ML-r2SCAN+U predicts that the (010) facet of BiVSiO<sub>6</sub> (Pc) (from the bulk band edges) has an ionisation energy of 7.9 eV.

ML-r2SCAN+rVV10 predicts that Ba2MnSnAsO5 (P63mc) has a formation energy of -2.2 eV atom⁻¹.

ML-r2SCAN+rVV10 predicts that Ag<sub>4</sub>Ge<sub>2</sub>Te<sub>5</sub> (R-3m) has a shear modulus G of 12 GPa.

ML-r2SCAN with HSE06 band edges gives a Zr substitutional on Sc in ScAlTeO<sub>6</sub> (P-31c) (remark: further charges may be stable) a (0/−) CTL above the VBM of 4.4 eV.

ML-DFT-r2SCAN predicts that W5Ni2Rh2Ir7 (Pm) has a free-carrier plasma frequency of 3.5 eV.

ML-HSE06 on a learned potential's paths gives Ga migration by the vacancy mechanism in BeInGaSe4 (I-4) (charge: 1, path: the easiest) a migration energy ΔE<sub>m</sub> of 1.5 eV.

ML-DFT-r2SCAN gives Ba<sub>4</sub>SrIn<sub>12</sub>Sn<sub>2</sub> (P-31m) a predicted band gap of 0.0 eV.

ML-r2SCAN+U gives SiV<sub>2</sub>WO<sub>10</sub> (P2<sub>1</sub>) a formation energy of -2.4 eV atom⁻¹.

ML-DFT-r2SCAN predicts that Li<sub>2</sub>NiGa (F-43m) has a resistivity ρ at 300 K of 8 micro-ohm cm.

ML-r2SCAN+rVV10 gives Pm-3m LaCd(100) on P63/mmc Ti(10-11), fit 4 (remark: this method failed a lab check) a work of separation (WoS) of 2.7 J/m^2.

ML-DFT-r2SCAN gives an amorphous SiO<sub>2</sub>/HfO<sub>2</sub> gate stack with 50% C–50% Y oxide dipole layer (remark: a learned potential made the glass; this method failed a lab check; the HfO2 is largely crystalline) a threshold voltage shift ΔV<sub>th</sub> of -0.42 V.

ML-DFT-r2SCAN gives a-ZrO<sub>2</sub> covered by HfW (remark: a learned potential made the glass) a rigid work of separation of 4.1 J/m^2.

ML-r2SCAN+rVV10 gives Tl(0001)/MgF<sub>2</sub>(110) (remark: this method failed a lab check) an interfacial cleavage energy of 0.4 J/m^2.

ML-DFT-r2SCAN predicts that Zr<sub>3</sub>PdC (Cmcm) has a formation energy of -0.7 eV atom⁻¹.

ML-DFT-r2SCAN predicts that a neutral vacancy on the O sublattice in SrZn<sub>2</sub>Si<sub>2</sub>O<sub>7</sub>·H<sub>2</sub>O (Aea2) (O-rich) has a defect formation enthalpy ΔH<sub>f</sub> of 4.1 eV.

ML-DFT-r2SCAN gives Zr<sub>3</sub>Mn<sub>2</sub>Ni (P4/mmm) a formation energy of -0.1 eV atom⁻¹.